Estimates for ideal, clean interfaces

According to surrogate r2SCAN+rVV10, a cubic SrTe (100)/orthorhombic SrSi₆N₈ (100) stack has a work of separation of 1.3 J/m².

According to surrogate r2SCAN+rVV10, a cubic RbCaF₃ (110)/cubic InSb (110) stack has a work of separation of 0.69 J/m².

According to surrogate r2SCAN+rVV10, a cubic LuPd (110)/tetragonal ZnF₂ (110) stack (remark: this method failed a lab check: work of separation) has a work of separation of 1.73 J/m².

At the surrogate r2SCAN+rVV10 level, La(001) on LiF(001) (rock salt structure) (remark: this method failed a lab check: a work of adhesion's change between two substrates) shows a work of separation of 0.28 J/m².

At the surrogate r2SCAN+rVV10 level, a cubic SrPd₂ (110)/hexagonal YB₂ (101̄1) stack shows a work of separation of 2.52 J/m².

At the surrogate r2SCAN+rVV10 level, a tetragonal SrO₂ (001)/cubic FeSi (100) stack shows a work of separation of 3 J/m².

At the surrogate r2SCAN+rVV10 level, a hexagonal SrP (101̄0)/cubic Ca₃SnO (110) stack shows a work of separation of 1.27 J/m².

At the surrogate r2SCAN+rVV10 level, a cubic LiAlSi (110)/cubic Sr₃BiN (110) stack shows a work of separation of 0.76 J/m².